compound  symmetry  theory  remark  result
amorphous SiO2/HfO2 with an oxide layer of 75% Ca and 25% Lu  -  ML-r2SCAN  a learned potential made the glass; this method failed a lab check; the HfO2 is largely crystalline  threshold shift -0.737 V
VTaGeC  P6₃mc, hexagonal  ML-PBEsol  -  resistivity at 300 K 23.8 μΩ cm